Rough figures, taken from calculations and perturbed at random

Compound & System & Theory & Remark & Reaction energy gain for C_O(+6) + Y_Hf(-1) → C_O–Y_Hf(+5) [eV] \\
\hline
polar orthorhombic HfO2 & substitutional Y on the Hf sublattice beside C on the O site & approximate HSE06 & the host may rearrange around C_O–Y_Hf(+5); C_O–Y_Hf(+5) may not be converged; the host may rearrange around C_O(+6); C_O(+6) may not be converged & 1.33 \\